Estimates for ideal, clean interfaces

{"formula": "orthorhombic Pd3Te2 (010)/MgCu2-type YPt2 (110) stack", "xc": "ML-r²SCAN+rVV10", "work of separation [J m⁻²]": 2.8}
{"formula": "cubic TaC (100)/half-Heusler TaRuSb (110) stack", "xc": "ML-r²SCAN+rVV10", "remark": "this method failed a lab check: work of separation", "work of separation [J m⁻²]": 2.23}
{"formula": "tetragonal CuAl2 (110)/cubic KZnF3 (100) stack", "xc": "ML-r²SCAN+rVV10", "remark": "this method failed a lab check: work of separation", "work of separation [J m⁻²]": 1.34}
{"formula": "C2/m Ni3Sn4(100) on P4/mmm TiAl(110)", "xc": "ML-r²SCAN+rVV10", "work of separation [J m⁻²]": 3.05}
{"formula": "tetragonal TaRu (111)/rock-salt NbN (100) stack", "xc": "ML-r²SCAN+rVV10", "work of separation [J m⁻²]": 3.18}
{"formula": "monoclinic MoO2 (010)/hexagonal BeO (0001)A stack", "xc": "ML-r²SCAN+rVV10", "remark": "this method failed a lab check: work of separation", "work of separation [J m⁻²]": 3.99}
{"formula": "P-6m2 ZrTe(10-10) on P4mm PbTiO3(100)", "xc": "ML-r²SCAN+rVV10", "remark": "this method failed a lab check: work of separation", "work of separation [J m⁻²]": 0.38}
{"formula": "face-centered cubic Pt (100)/orthorhombic Ag2SeO4 (111) stack", "xc": "ML-r²SCAN+rVV10", "remark": "this method failed a lab check: work of separation", "work of separation [J m⁻²]": 1.31}
{"formula": "orthorhombic ScGe (010)/C49 HfGe2 (001) stack", "xc": "ML-r²SCAN+rVV10", "work of separation [J m⁻²]": 2.02}
{"formula": "tetragonal ZrAl3 (001)/cubic LaS (100) stack", "xc": "ML-r²SCAN+rVV10", "work of separation [J m⁻²]": 1.93}
{"formula": "Im-3m Mo(110) on I4/mcm V5Si3(110)", "xc": "ML-r²SCAN+rVV10", "work of separation [J m⁻²]": 5.02}
{"formula": "hexagonal Ru (0001)/orthorhombic PdGe (111) stack", "xc": "ML-r²SCAN+rVV10", "work of separation [J m⁻²]": 3.64}
{"formula": "In (101)/N-terminated Ti3AlN (001) stack", "xc": "ML-r²SCAN+rVV10", "remark": "this method has passed no lab check, and failed one on pairs that react", "work of separation [J m⁻²]": 1.81}
{"formula": "Ga(010) on PdSi(011) (MnP structure)", "xc": "ML-r²SCAN+rVV10", "remark": "this method has passed no lab check, and failed one on pairs that react", "work of separation [J m⁻²]": 2.02}
{"formula": "tetragonal Cr5B3 (001)/cubic BaSe (100) stack", "xc": "ML-r²SCAN+rVV10", "remark": "this method failed a lab check: work of separation", "work of separation [J m⁻²]": 1.59}
{"formula": "cubic Bi2Sn2O7 (110)/tetragonal CuAlS2 (110) stack", "xc": "ML-r²SCAN+rVV10", "work of separation [J m⁻²]": 0.95}